A machine-learned model estimated all of the following values to approximate the stated functional; they are not calculations or measurements. Some random noise has been added.

As for an O$_{Si}$-Ag$_{i}$ pair in Si, the E$_b$ (> 0 is attractive) for neutral pair from neutral constituents with estimated DFT-HSE06 comes out at 2.0 eV.
Estimated DFT-r2SCAN interface segregation energy for sodium at an interstitial site at an interface site in the V3B2/Si(111) stack (remark: an idealized interface): -1.8 eV.
The estimated DFT-r2SCAN interface segregation energy for the palladium interstitial at the boundary between Si(110) and a film of TaIr3 (remark: an idealized interface) is -1.6 eV.
Within estimated DFT-HSE06, the binding energy (neutral pair from neutral constituents, isolated defects minus complex) for a substitutional N impurity at the O site paired with a B interstitial defect (N_{O}–B_{i}) in rhombohedral LaAlO3 comes to about 5.0 eV.
Entry for the CuZn(110)/ZrN(001) (rock salt structure) interface after the addition of sulfur at a coverage of 0.38 ML (remark: this method has passed no lab check, and failed one on pairs that react): estimated r2SCAN+rVV10 relaxed separation energy per unit area = about 1.8 J/m2.
Applied to V_O–Pd_Hf in m-HfO₂, estimated DFT-HSE06 gives the E_b (> 0 is attractive) for neutral defects as about 4.7 eV.
Q: What is the estimated r2SCAN+rVV10 relaxed work of adhesion for AlN(11-20) (wurtzite structure) covered first with a sheet density of 3.7e14 fluorine atoms per cm² and then with Li(110) (remark: this method failed its lab check)? A: 1.8 J/m2.
Based on estimated r2SCAN+rVV10, the relaxed adhesion energy (work per area to split the interface, minimized over which surface keeps the impurity) for a layer of Pt(111) on a substrate of VN(001) (rock salt structure) with titanium at 2/3 monolayer coverage sandwiched between them (remark: this method has passed no lab check, and failed one on pairs that react) is estimated at 2.90 J/m2.
According to estimated DFT-r2SCAN, the work of adhesion (energy per area to part the interface into relaxed surfaces, leaving the impurity where the energy is lower) for an overlayer of Cd(0001) on Mo-ended SrMoO3(001) (cubic perovskite structure) with phosphorus at a dose of 1.3e15 cm^-2 at the buried interface (remark: not checked against measurements) equals about 0.4 J/m2.
